# A fitted model's guesses for possibly hypothetical materials (not first-principles results)

formula; theory; remark; work of separation (WoS) [J m⁻²]
cubic LiCl(100)/rhombohedral MgCN₂(011̄2) interface; ML-r²SCAN+rVV10; this method failed a lab check; 0.36
δ-Ni₂Si(001)/monoclinic MgWO₄(110) interface; ML-r²SCAN+rVV10; this method failed a lab check; 1.15